These calculated values have been blurred a little, so none is exact

formula & system & functional & complex binding energy, Hf_Al(+1) + Zn_Al(0) → Hf_Al–Zn_Al(+1) [eV] \\
\hline
α-Al2O3 & Hf on Al's site next to Zn on Al's site & approximate HSE06 & -0.08 \\